Rough figures, taken from calculations and perturbed at random.

For a La_Hf-Cu_i pair in monoclinic hafnium oxide, approximate hybrid DFT (HSE06) gives the binding energy Eb (neutral pair from neutral constituents, positive means attraction) as about 4.67 eV.
For a F_O-V_Ge pair in argutite (germanium dioxide) (remark: F_O–v_Ge can rearrange into a lower defect), the lowest calculated energy vs. the NN pair (charge -3, separation 4.41 Å) at the approximate DFT (r2SCAN) level of theory is about 1.5 eV.
If approximate r²SCAN+rVV10 with HSE06 band edges is used for the Cu2MgSiS4(110)/Sr2NBr(10-11) heterojunction, the resulting conduction-band edge of Cu2MgSiS4 above that of Sr2NBr is -1.1 eV.
For aluminum diffusing interstitially in gallium phosphide (GaP) (singly positive), the migration barrier for 3D diffusion expected from approximate hybrid DFT (HSE06) is about 1.4 eV.
Result for a TaSi2(10-11)/Ga2Te5(100) Schottky contact (remark: this method failed a lab check: a barrier's change between two metals on one substrate), approximate r²SCAN+rVV10 with HSE06 band edges level, n-type barrier height: about 0.79 eV.
